Crystal & Symmetry & System & Functional & Remark & Result \\
\hline
crystalline W3Ru on amorphous HfSiO4 with 2 O/nm² between them & - & - & ML-r2SCAN meta-GGA & a learned potential made the glass & unrelaxed work of separation 1.64 J/m² \\
Al5Ba2Si4 & Amm2, orthorhombic & - & ML-r2SCAN meta-GGA & - & shear modulus 36.3 GPa \\
P-4m2 AlInP2 (001) [zincblende (100)]/P4/nmm AgLaOS (001) stack & - & - & ML-r²SCAN+rVV10 with HSE06 band edges & - & valence offset (film less substrate) 0.15 eV \\
Sb4Zr5 & C222, orthorhombic & - & ML-r2SCAN meta-GGA & - & bulk modulus 104 GPa \\
Cl6K2SnZn & P1, triclinic & - & ML-r²SCAN+rVV10 & - & mean electron mass 1.16 m_e \\
amorphous SiO2/HfO2 gate stack with 75% Rb–25% Y oxide dipole layer & - & - & ML-r2SCAN meta-GGA & a learned potential made the glass; this method failed a lab check; the HfO2 is largely crystalline & threshold shift -1.736 V \\
F7GeTl3 & P4/mbm, tetragonal & F(i) migration, ion charge: -1, path: the easiest & ML-r²SCAN on a learned potential's paths & - & migration barrier 0.15 eV \\
NPdTa3(170) surface & Cmcm, orthorhombic & - & an ML model of the study of adsorption in HSE06+D4 (starting from r²SCAN's structures) & - & adsorption energy of O by HSE06+D4 -2.78 eV \\
Fm-3m LaS(100) on C2/m As2Te3(001) & - & - & ML-r²SCAN+rVV10 with HSE06 band edges & this method failed a lab check & electron barrier 0.04 eV \\
Cs5ISe2(112) surface & I4/mcm, tetragonal & - & ML-r²SCAN+D4 & - & ionization energy 2.54 eV \\
In6MoNb & P4/mmm, tetragonal & - & ML-r2SCAN meta-GGA & - & bulk modulus 98 GPa \\
Ra3Ba4AcCoHf7O24 & P3 & - & ML-r2SCAN meta-GGA & - & bulk modulus 158 GPa \\